Properties predicted by machine learning for possibly hypothetical materials (not simulated directly).

With ML-DFT-r2SCAN, we obtain for Cs2Sr2I3Cl3 (space group Pnma) a shear modulus of 6.8 GPa.
Calculations on Na2MnSe2S (space group C2/m) with ML-r2SCAN+rVV10 yield a shear modulus of 21.7 GPa.
With ML-r2SCAN+rVV10, we obtain for Cs4IrH6 (space group R-3c) a shear modulus of 6.1 GPa.
With ML-DFT-r2SCAN, we obtain for Y2Ir (space group Fm-3m) a shear modulus of 21.3 GPa.
With ML-DFT-r2SCAN, we obtain for In2NpCl3F3 (space group Amm2) a shear modulus of 10.2 GPa.
Calculations on Mg6TiSe8 (space group P-4) with ML-r2SCAN+rVV10 yield a shear modulus of 13.8 GPa.
Calculations on BiAlSn6Ta8 (space group Fm-3m) with ML-DFT-r2SCAN yield a shear modulus of 55 GPa.
Calculations on Gd3Y6Cu3Ag3O16 (space group P-1) with ML-DFT-r2SCAN yield a shear modulus of 36.8 GPa.